Estimated by a model fitted to DFT

Compound & Method & Ideal work of separation (W_sep) [J m-2] \\
\hline
NbO(110)/V2AlC(0001) & ML-predicted r²SCAN+rVV10 & 2.34 \\